Calculated results with some random noise added

{"formula": "hexagonal La₂O₃", "case": "N diffusing interstitially, -3 charge state", "xc": "approximate DFT-r2SCAN", "migration barrier (within the (0 0 1) plane) [eV]": 0.79}
{"formula": "zincblende BAs", "case": "Mn diffusing interstitially, +1 charge state, unpaired electrons: 4", "xc": "approximate DFT-r2SCAN", "migration barrier (in all three dimensions) [eV]": 1.76}
{"formula": "GaN", "case": "Ag diffusing interstitially, +1 charge state", "xc": "approximate DFT-r2SCAN", "migration barrier (within the (0 0 1) plane) [eV]": 0.41}
{"formula": "Al2O3", "sg": "C2/m", "case": "C migration by the interstitial mechanism, θ-phase, charge -2", "xc": "approximate DFT-r2SCAN", "migration barrier (along [0 1 0]) [eV]": 1.63}